Calculated results with some random noise added

formula	symmetry	system	theory	remark	result
wurtzite AlN	P63mc	complex of the Be_Al substitutional defect and one Li atom in place of a host Al atom at nearest-neighbour separation	approximate HSE06	-	pair binding energy (Be_Al(0) + Li_Al(+1) → Be_Al–Li_Al(+1)) 0.28 eV
β-Si3N4	-	P on Si's site next to Ti on Si's site	approximate HSE06	-	association energy for P_Si(-1) + Ti_Si(-1) → P_Si–Ti_Si(-2) 0.09 eV
wurtzite GaN	P63mc	nearest-neighbor pair of Ge substituting for Ga and C on the Ga site	approximate HSE06	-	charge-conserving binding energy for C_Ga(+1) + Ge_Ga(+1) + e⁻ → C_Ga–Ge_Ga(+1) 0.31 eV
diamond-cubic Ge	Fd-3m	P_Ge-Sb_Ge complex	approximate HSE06	-	binding energy (positive if they attract) (Fermi level at the valence band's top) -0.33 eV
HfO2	Pca21	F_O-Mg_Hf pair	approximate HSE06	the host may rearrange around Mg_Hf(0)	neutral-state association energy 4.59 eV
alpha-Al2O3	R-3c	Ca on the Al site next to La in place of one Al atom	approximate HSE06	-	binding energy (positive if they attract) (between neutral defects) 0.57 eV
Hf0.5Zr0.5O2 in hafnia's polar orthorhombic form, with Hf and Zr in alternate (001) planes	-	Si replacing a Hf atom paired with a Ta_Hf substitution	approximate HSE06	some electrons of Si_Hf–Ta_Hf(-4) may be the host's own; Si_Hf–Ta_Hf(-4) may not be converged; some electrons of Si_Hf(-2) may be the host's own; some electrons of Ta_Hf(-4) may be the host's own	equilibrium binding energy at the conduction band's bottom -1.12 eV
m-ZrO2	-	V_O-V_O complex	approximate HSE06	-	binding energy when E_F lies at the conduction band's bottom 0.25 eV
4H-SiC	P63mc	F on C's site next to vanadium (V, which isn't a vacancy) on Si's site	approximate hybrid DFT (HSE06)	F_C–vanadium_Si(+4) may not be converged	Eb (> 0 is attractive) for (F_C–vanadium_Si) (q = +4) formed from F_C (q = +3) + vanadium_Si (q = +1) -0.39 eV
low quartz (SiO2)	-	nearest-neighbour pair of substitutional Hf on the Si site and the P_Si substitutional defect	approximate HSE06	Hf_Si–P_Si(-1) has rearranged away from the named sites; the host may rearrange around Hf_Si–P_Si(-1)	equilibrium binding energy at the conduction band's bottom 1.15 eV
hexagonal La2O3	-	Zr on La's site next to a vacancy of O	approximate HSE06	-	binding energy (positive if they attract) (Zr_La(+1) + v_O(+1) → Zr_La–v_O(+2)) 0.5 eV
C	Fd-3m	substitutional As on the C sublattice next to an extra, interstitial H atom	approximate HSE06	-	charge-conserving binding energy for As_C(+1) + H_i(0) → As_C–H_i(+1) -0.38 eV
wurtzite ZnO	-	one Cu atom in place of a host Zn atom in the first coordination shell of the In_Zn substitutional defect	approximate HSE06	-	binding energy (positive if they attract) (between neutral defects) -0.1 eV
ZB GaAs	-	Si on the Ga site paired with the Ga vacancy	approximate HSE06	v_Ga can rearrange into a lower defect	binding energy (positive if they attract) (between neutral defects) 1.4 eV
β-Ga2O3	-	In_Ga substitutional defect immediately neighbouring a single Zn atom replacing Ga	approximate HSE06	-	complex binding energy, In_Ga(0) + Zn_Ga(0) → In_Ga–Zn_Ga(0) -0.16 eV
α-SnO	P4/nmm	vacancy left by a missing Sn atom with interstitial H as its nearest neighbour	approximate HSE06	-	binding energy, neutral complex from neutral partners 2.23 eV